crystal; symmetry; system; functional; remark; result
Ca3Cu3Bi4; I-43d; neutral missing Cu atom, Cu-rich growth conditions; ML-r2SCAN+rVV10; -; ΔE_f 0.05 eV
Na2ZnZrSe4; Cm; at 300 K; ML-r2SCAN+rVV10; -; κ_L (isotopically pure) 1.21 W/(m·K)
hexagonal MoS2(0001) covered by CaCl2(100); -; -; ML-r2SCAN+rVV10; this method failed a lab check; interface separation energy 0.12 J m-2
ordered SrPdGa0.5Al0.5; Ibam; -; ML-DFT-r2SCAN; -; bare plasma frequency ω_pl 4.23 eV